Values estimated by a neural network for possibly hypothetical materials (not simulated directly).

- diamond(111)–Ta2AlC interface: ML-r2SCAN with HSE06 band edges (remark: this method failed a lab check) φBn 4.5 eV
- bismuth indate (010) (Pna21)/magnesium tetraboride (101) (Pnma) heterointerface: ML-r2SCAN+rVV10 with HSE06 band edges valence band offset (film relative to the substrate) -2.8 eV
- monoclinic ordered MgTe0.5Se0.5 (Cm, monoclinic), N incorporated on the Te sublattice: ML-r2SCAN+rVV10 with HSE06 band edges (remark: further charges may be stable) transition level ε(0/-1) measured from the VBM 0.5 eV
- Fm-3m Au(100) on P63/mmc SrCuAs(0001): ML-r2SCAN+rVV10 with HSE06 band edges (remark: this method failed a lab check) φBn 0.8 eV
- amorphous Si73Sr27 oxynitride with 28% N: ML-r2SCAN meta-GGA (remark: a learned potential made the glass) energy of formation (E_form) -2.5 eV per atom
- orthorhombic Mg4Al4Ag4Te9S3 (P21212, orthorhombic): ML-HSE06 hybrid DFT estimated bandgap 2.3 eV
- La2SF4 (P42/mnm): ML-r2SCAN meta-GGA bulk modulus B0 94 GPa
- KNaCuP (P21/m), K on P's site: ML-r2SCAN with HSE06 band edges (remark: further charges may be stable) transition level ε(0/-1) measured from the VBM 1.1 eV
- Ba3Dy4O9 (R32): ML-r2SCAN meta-GGA bulk modulus B0 114 GPa
- hexagonal Ac2MgN (P63/mmc, hexagonal): ML-r2SCAN meta-GGA estimated bandgap 0.0 eV
- tetragonal C8F8 (I41/a, tetragonal), (100) surface: ML-RPBE adsorption energy of OH calculated with the RPBE functional 1.6 eV
- cubic Rb2K2ZrPo4 (P23, cubic): ML-r2SCAN meta-GGA effective mass of electrons 2.3 m_0